ML-r²SCAN+rVV10 predicts that the Bi(0001)/single-layer TiS3 contact has a unrelaxed work of separation of 0.35 J/m². ML-r²SCAN+rVV10 gives monolayer HfS2 on Tl(0001) a unrelaxed work of separation of 0.56 J/m². ML-r²SCAN+rVV10 predicts that the PtTe/single-layer WSSe (Se side down) contact has a unrelaxed work of separation of 0.33 J/m². ML-r²SCAN+rVV10 predicts that the Ti3C2Cl2/single-layer WS2 contact has a unrelaxed work of separation of 0.29 J/m². ML-r²SCAN+rVV10 predicts that monolayer GaSe on Au(111) has a unrelaxed work of separation of 0.50 J/m². ML-r²SCAN+rVV10 gives the Ir(110)/single-layer MoSSe (S side down) contact a unrelaxed work of separation of 1.93 J/m². ML-r²SCAN+rVV10 predicts that the NiSi2(110)/single-layer ZrNCl contact has a unrelaxed work of separation of 0.28 J/m². ML-r²SCAN+rVV10 predicts that the Pd(110)/single-layer Sb2Te3 contact has a unrelaxed work of separation of 2.59 J/m². ML-r²SCAN+rVV10 predicts that the NbC(100)/single-layer PbI2 contact has a unrelaxed work of separation of 0.35 J/m². ML-r²SCAN+rVV10 predicts that monolayer WSSe (S side down) on Pd(100) has a unrelaxed work of separation of 1.50 J/m². ML-r²SCAN+rVV10 gives the Ti(10-11)/single-layer antimonene contact a unrelaxed work of separation of 3.66 J/m². ML-r²SCAN+rVV10 predicts that the CoSi2(110)/single-layer BiOCl contact has a unrelaxed work of separation of 0.27 J/m². ML-r²SCAN+rVV10 gives the As(01-12)/single-layer GeS contact a unrelaxed work of separation of 0.40 J/m². ML-r²SCAN+rVV10 gives the Sb(0001)/single-layer ZrNCl contact a unrelaxed work of separation of 0.20 J/m². ML-r²SCAN+rVV10 predicts that monolayer WSSe (Se side down) on Y(0001) has a unrelaxed work of separation of 1.45 J/m². ML-r²SCAN+rVV10 predicts that the Zn(0001)/single-layer MoS2 contact has a unrelaxed work of separation of 0.47 J/m².